Output of a DFT surrogate for real and hypothetical materials (not simulated directly):

When the YTa3N4 (110) surface [Pm-3m] is calculated with ML-DFT-r2SCAN, the OH adsorption energy (r2SCAN) is -2.1 eV. When FeIn8(AsO4)9 [C2] is calculated with ML-r2SCAN+U, the compression modulus is 105 GPa. We ran ML-DFT-r2SCAN on MgPd3 [Pm-3m] and found that its room-temperature resistivity is 12 μΩ-cm. When Pd8RhAg5Hg2 [C2] is calculated with ML-DFT-r2SCAN, the formation energy from the elements is -0.1 eV per atom. We ran ML-r2SCAN+rVV10 with HSE06 band edges on B1 holmium arsenide (100) on top of chalcopyrite magnesium germanium arsenide (001) (remark: this method failed a lab check; 4f levels left out) and found that its Schottky barrier height for electrons is 1.1 eV. When the strontium hafnate/calcium zirconate heterojunction grown on Ba0.5Pb0.5TiO3(001) is calculated with an ML model of a dielectric-dependent hybrid + SOC (remark: this method failed a lab check), the barrier height for holes going from SrHfO3 to CaZrO3 is 0.0 eV. When bilayer BiHCl is calculated with ML-r2SCAN+rVV10 (remark: this method failed a lab check), the energy per unit area required to separate the layers is 0.28 J/m2. When the Rh3Be–amorphous silica interface is calculated with ML-DFT-r2SCAN (remark: a learned potential made the glass), the work of separation with slabs frozen at the interface geometry is 0.9 J/m2. When a dilute Al solute in indium (In) [Fm-3m] is calculated with ML-DFT-r2SCAN, the E_sol relative to the pure solute element is 0.5 eV. We ran ML-r2SCAN+rVV10 on CsMgPO4·6H2O [P6_3mc] and found that its estimated band-gap energy is 5.6 eV. We ran ML-DFT-r2SCAN on LaAg2O4 [C2/c] and found that its estimated band-gap energy is 0.5 eV. We ran ML-DFT-r2SCAN on the (001) surface of Ba5(BO3)3I [C2221] and found that its ionization potential is 4.3 eV. We ran ML-DFT-r2SCAN on the LiRh3 (100) surface [Pmmn] and found that its work function Φ is 4.4 eV. We ran ML-r2SCAN+rVV10 on the Ta(O2)F5 (110) surface [Imm2] and found that its ionization potential is 9.3 eV. When the β-Al0.75Ga1.25O3/β-AlGaO3 heterojunction grown on β-Al0.5In0.5GaO3(001) is calculated with an ML model of a dielectric-dependent hybrid + SOC (remark: this method failed a lab check), the barrier height for holes going from β-Al0.75Ga1.25O3 to β-AlGaO3 is 0.1 eV. When BiMnGeO5 [P-1] is calculated with ML-DFT-HSE06, the estimated band-gap energy is 2.8 eV. When Cs3Mo6O2(VO4)2(V2O7)4 [P3] is calculated with ML-r2SCAN+U, the compression modulus is 39 GPa. When amorphous Pb88Al12 oxide is calculated with ML-r2SCAN+rVV10 (remark: a learned potential made the glass), the E_form is -1.5 eV per atom. When the YGaO3/NaTa0.25Sb0.75O3 heterojunction grown on Ba0.5Pb0.5TiO3(001) is calculated with an ML model of a dielectric-dependent hybrid + SOC (remark: this method failed a lab check), the barrier height for electrons going from YGaO3 to NaTa0.25Sb0.75O3 is -2.4 eV. When Ga8Ge10Te40Se42 glass (at.%) is calculated with ML-r2SCAN+D3 (remark: a learned potential made the glass), the E_form is -0.1 eV per atom. When a neutral vacant S site in Y2SiS [I4_1/amd] (S-rich) is calculated with ML-DFT-r2SCAN, the formation energy is 5.1 eV. When amorphous Ta40Ti29B23Sr8 is calculated with ML-DFT-r2SCAN (remark: a learned potential made the glass; the modulus is about 15% above a fully relaxed glass's), the Young's modulus is 108 GPa. We ran ML-r2SCAN+rVV10 with HSE06 band edges on thallium (0001)/hafnium oxide (001) (baddeleyite structure) and found that its Schottky barrier height for electrons is 1.4 eV. When Ca3Zr2Ta2CdO13 [P31m] is calculated with ML-DFT-r2SCAN, the formation energy from the elements is -3.2 eV per atom. When Ti3C2Cl2/monolayer α-In2Se3 (octahedral indium down) is calculated with ML-r2SCAN+rVV10 with HSE06 band edges (remark: this method failed a lab check), the Schottky barrier height for electrons is -0.2 eV. We ran ML-r2SCAN with HSE06 band edges on a vacant Nb site in wolframite-type gallium niobate (remark: further charges may be stable) and found that its transition level ε(0/-) measured from the VBM is 2.1 eV. When the Ir3Te (310) surface [Pm-3n] is calculated with ML-DFT-r2SCAN, the work function Φ is 4.6 eV. We ran ML-DFT-r2SCAN on Sr9Ta7S24 [R-3] and found that its estimated band-gap energy is 0.0 eV. We ran ML-r2SCAN+rVV10 on Cmcm LaRh(010) on I4/m Ti5Te4(100) (remark: this method failed a lab check) and found that its work per unit area to separate the interface into two free surfaces is 1.0 J/m2. When (Y,V)Ox-inserted amorphous SiO2/HfO2 (inserted cations: 75% Y, 25% V) is calculated with ML-DFT-r2SCAN (remark: a learned potential made the glass; this method failed a lab check; the HfO2 is largely crystalline), the Vth change is -0.31 V. We ran ML-DFT-r2SCAN on Ni73P27 glass (at.%) (remark: a learned potential made the glass) and found that its E_form is -0.4 eV per atom. We ran ML-DFT-r2SCAN on K and Sr on each other's sites in KSr3IrO6 [C2/c] (charge: 0) and found that its E_f (close antisite pair) is 0.8 eV.